| Crystal | Space group | Theory | Imaginary part of the dielectric constant due to interband transitions at 0.5 eV |
|---|---|---|---|
| trigonal Mg7Au2 | P-3m1, no. 164 | ML-r²SCAN | 87 |
| Y3Pt8Zn | R3m | ML-r²SCAN | 72 |
| tetragonal Mn2Co4Ga2C | I4/mmm, no. 139 | ML-r²SCAN | 33.1 |
| cubic ScZnPdCu | F-43m, no. 216 | ML-r²SCAN | 87 |
| monoclinic Ca3Ta2AlCo6Ni10 | P2/m, no. 10 | ML-r²SCAN | 74 |
| FeSi3P5 | F222 | ML-r2SCAN+rVV10 | 6.6 |
| orthorhombic Ga4AuSbO | Cmcm, no. 63 | ML-r²SCAN | 58 |
| trigonal Sr2AlIn6 | P-3m1, no. 164 | ML-r²SCAN | 94 |
| orthorhombic SrYGaGe | Amm2, no. 38 | ML-r²SCAN | 16.6 |
| Pd3Sn2 | Ibam | ML-r²SCAN | 64 |
| monoclinic SrRhGa11 | C2/m, no. 12 | ML-r²SCAN | 132 |
| Ba16Sr8Ca3In12 | F-43m | ML-r²SCAN | 39.5 |
| orthorhombic Ca6Mg3Sc12Co3Ag4Au | Amm2, no. 38 | ML-r²SCAN | 80 |
| rhombohedral BaAg9In2 | R-3m, no. 166 | ML-r²SCAN | 121 |
| orthorhombic Ca2NiAuZn4 | Amm2, no. 38 | ML-r²SCAN | 85 |
| rhombohedral Ca3Cu7Ge2 | R-3m, no. 166 | ML-r²SCAN | 91 |
| cubic PuMg2 | Fd-3m, no. 227 | ML-r²SCAN | 91 |
| trigonal BaCuS2In2 | P-3m1, no. 164 | ML-r²SCAN | 7.6 |
| hexagonal Ti3C2As | P6_3/mmc, no. 194 | ML-r²SCAN | 39.6 |
| hexagonal Mn4AuGaSi2 | P-6m2, no. 187 | ML-r²SCAN | 46 |
| hexagonal Ti6SnC3 | P6_3/mmc, no. 194 | ML-r²SCAN | 55 |
| rhombohedral CaYCo2C2 | R-3, no. 148 | ML-r²SCAN | 28.3 |
| Li6GaPt | P4/mmm | ML-r²SCAN | 54 |
| Ga3SnTe3 | R-3 | ML-r2SCAN+rVV10 | 18.3 |
| cubic Si3W | Fm-3m, no. 225 | ML-r²SCAN | 19.1 |
| Ag4AsB | P2/m | ML-r²SCAN | 34.6 |
| orthorhombic Y21Sc3Al7GaGe8 | Pmn2_1, no. 31 | ML-r²SCAN | 40.6 |
| monoclinic Ca6ZnGa2Ag8Sb4Au9 | P2_1/c, no. 14 | ML-r²SCAN | 64 |
| orthorhombic Ca2SnSb2 | Cmce, no. 64 | ML-r²SCAN | 22.4 |
| tetragonal Ti8YCu3 | P4/mmm, no. 123 | ML-r²SCAN | 61 |
| trigonal CaPd6Bi2 | P-3m1, no. 164 | ML-r²SCAN | 63 |
| Zr2Zn2Ag7Pd18 | R3m | ML-r²SCAN | 89 |